Machine-learning estimates, not calculations

Task: estimate the ML-r2SCAN+rVV10 result for Ce(111) on CaSnO3(001) (orthorhombic perovskite structure) (remark: this method failed a lab check: a work of adhesion's change between two substrates).
Answer: interfacial work of separation 3.75 J m-2

Q: What does ML-r2SCAN+rVV10 give for hexagonal SrTa4O11 (11-22) covered by tetragonal ZnF2 (101)?
A: The interfacial work of separation is 0.82 J m-2.

Q: What does ML-r2SCAN+rVV10 give for A-type Nd2O3 (0001) covered by cubic ZrN (100) (remark: this method failed a lab check: work of separation)?
A: The interfacial work of separation is 1.63 J m-2.

Q: What does ML-r2SCAN+rVV10 give for Fm-3m Ag(111) on Fd-3m LiGa(111)?
A: The interfacial work of separation is 1.26 J m-2.